{"compound": "amorphous Al53Si47 oxynitride with 20% N", "method": "ML-DFT (r2SCAN)", "remark": "a learned potential made the glass", "low-frequency dielectric constant": 7.12}